Surrogate-model predictions

We ran ML-predicted DFT (r2SCAN) on diffusion of the Se_As-V_As complex in zinc-blende aluminium arsenide (doubly negative) and found that its migration barrier is 2.96 eV.